Surrogate-model predictions

Q: What does estimated r2SCAN+rVV10 give for Pm-3m Pd3Sn(110) on P21/c MoO2(010)?
A: The work of separation is 1.27 J/m².

Task: estimate the estimated r2SCAN+rVV10 result for a trigonal HfSe<sub>2</sub>(0001)/orthorhombic YCuS<sub>2</sub>(001) junction.
Answer: work of separation 0.31 J/m²